Estimates, from a fitted model

# ML-estimated band-gap energy [eV]; ML-estimated ΔH_f [eV/atom]; ML-estimated thermal conductivity [W m⁻¹ K⁻¹]
KSbTe2: 0.50 -0.56 0.80
Tm4SbAsS9: 1.80 -1.6 0.82
Sm4Zr(SeO)4: 1.26 -3.0 1.58
Ge0.38Sn0.62S: 1.31 -0.48 0.95
Ba0.9Mg0.1Se: 3.22 -2.2 1.90
R-3m Ge0.75Sn0.25Bi6Te10: 0.22 -0.20 0.85
InSb0.25As0.75: 0.20 -0.24 8.0
LaPSe2O: 2.13 -1.8 1.67
Pbcm La5As2O9Cl3: 4.37 -3.1 2.06
FeSiO: 1.06 -1.3 10.4
Cs2ZnGe2.76Si0.24Se8: 2.30 -0.75 0.61
EuBr3: 2.45 -2.0 1.14
SiGa0.94Co0.06Te4Ag: 1.33 -0.25 1.13
Ag3SeBr0.59I0.41: 0.91 -0.23 0.236
K2Re3Se3O16: 3.13 -1.5 1.51
SnFeAuO4: 1.79 -1.4 4.52
Na3Ga3Sn7S20: 2.55 -0.76 1.22
Ag2P1.96V0.04BaO7: 3.33 -2.2 0.95
Hg0.85Cd0.15Se: 0.55 -0.29 0.75
Rb0.94Cs0.06Cd4Ga5Se12: 2.21 -0.80 1.07
I-42m ZnSc0.02Ga1.98Se4: 2.36 -0.8 3.37
K2NaScI6: 2.79 -1.5 0.59
Cd0.94Hg0.06Se: 1.48 -0.70 3.05
Ba1.9Ca0.1V4Te3O18: 2.59 -2.2 1.36
CuNd1.89Zn0.11S4: 1.95 -1.8 1.28
InOsClO3: 1.24 -1.3 4.18
BaSnTe4Cu2: 0.85 -0.64 0.87
Sr9As4O3: 1.56 -1.9 1.37
K2Mn0.92Zn0.08Ge2Se6: 1.91 -0.80 0.89
PbAsS: 0.63 -0.32 1.10
Rb2TiLi2S4: 3.01 -1.5 1.25
KBiAg2S3: 1.55 -0.51 0.365